# Surrogate-model predictions

1. PuLa$_{2}$Ba$_{3}$N$_{6}$ (C2/m): ML-r²SCAN hole DOS effective mass 1.80 m₀
2. WTiCoO$_{6}$ (P$\bar{1}$): ML-r²SCAN+U CB1–CB2 separation within the CBM spin channel 0.01 eV
3. CaBa$_{2}$Se$_{9}$ (Aea2): ML-r²SCAN+rVV10 predicted lowest direct energy gap with spin–orbit effects 0.91 eV
4. amorphous Fe32B25Co31Y12: ML-r²SCAN (remark: a learned potential made the glass) average bond length 2.534 Å